Q: What does ML-r2SCAN give for the Cr–Ti exchange defect in Sr2CrTi (P63/mmc, #194) (charge: 0)?
A: The formation energy of a pair of neighbouring anti-site defects is 0.85 eV.

Task: estimate the ML-r²SCAN+rVV10 result for the Ge–S exchange defect in GeS2 (I-42d, #122) (charge: 0).
Answer: formation energy of a pair of neighbouring anti-site defects 3.49 eV

Q: What does ML-r2SCAN give for the Ca–Fe exchange defect in Fe2Ga4CaO10 (P21, #4) (charge: 0)?
A: The formation energy of a pair of neighbouring anti-site defects is 1.88 eV.

Q: What does ML-r2SCAN give for the Pt–Mg exchange defect in Pt3ZrMg2 (P-3m1, #164) (charge: 0)?
A: The formation energy of a pair of neighbouring anti-site defects is 1.42 eV.